# Neural-network predictions for known or invented materials

compound & symmetry & system & method & average lattice thermal conductivity κ$_{L}$ at room temperature without isotope scattering (Boltzmann transport equation, r2SCAN) [W m-1 K-1] \\
\hline
BaS2 & C2221 & temperature: 300 & ML-r2SCAN+rVV10 & 1.91 \\